Surrogate-model predictions

Task: estimate the estimated HSE06 result for the nearest-neighbour configuration of substitutional Mn on the Ga site and one Ge atom in place of a host Ga atom in β-Ga2O3 in C2/m.
Answer: binding energy (positive if they attract) (Fermi level at the conduction band's bottom) 0.43 eV